Surrogate-model predictions

formula; space group; system; functional; remark; result
monoclinic HfO2; P2_1/c; P substitutional on Hf neighboring interstitial Na; estimated HSE06; -; E_b for P_Hf′ + Na_i• -> (P_Hf–Na_i)× (positive means attraction) 0.91 eV
4H-SiC; -; Sb substitutional on C neighboring interstitial Cl; estimated HSE06; shallow levels aren't counted; transition level ε(2+/0) measured from the VBM 1.89 eV